Estimates, from a fitted model

For each compound: ML-estimated highest Raman-active frequency [cm⁻¹]; ML-estimated bulk modulus B [GPa]; ML-estimated heat of formation [eV per atom]
NbTaTe4: 251, 44.5, -0.47
Er<sub>0.04</sub>Sc<sub>0.96</sub>B<sub>12</sub>: 1059, 220, -0.29
HoNbO<sub>6</sub>Sr<sub>2</sub>: 791, 142, -3.42
ClPRe: 515, 127, -0.60
GaGeTm: 240, 82, -0.67
CsAgN2: 1525, 20.3, 0.14
CeLiO<sub>8</sub>W<sub>2</sub>: 945, 97, -2.71
rubidium hexafluorophosphate (RbPF<sub>6</sub>): 849, 12.9, -3.00
InPdSc<sub>3</sub>: 264, 82, -0.68
TlRhO3: 601, 193, -0.89
Cl<sub>5</sub>Gd<sub>2</sub>: 263, 35.7, -2.53
C9H6GaO3: 3273, 13.2, -0.30
YbCoSn: 226, 83, -0.49
Ga<sub>2</sub>Mn<sub>2</sub>Se<sub>5</sub>: 299, 42.6, -0.78
Ti<sub>0.99</sub>Si<sub>0.01</sub>N<sub>1.33</sub>: 761, 254, -1.55
LuS<sub>4</sub>V: 463, 54, -1.37
CoGdGeO<sub>5</sub>: 834, 139, -2.43
AsInMoO<sub>7</sub>: 1045, 40.1, -1.73
Fe<sub>8</sub>Mn<sub>6</sub>S<sub>15</sub>: 361, 65, -0.74
NaCuP2O8: 1239, 38.6, -1.97
Sr<sub>2</sub>Fe<sub>0.32</sub>Ni<sub>0.68</sub>TeO<sub>6</sub>: 754, 143, -2.28
Tb6PdBr10: 222, 25.7, -1.84
Fe2Ni(AsO4)2: 915, 91, -1.52
Na3LuV2O8: 915, 66, -2.68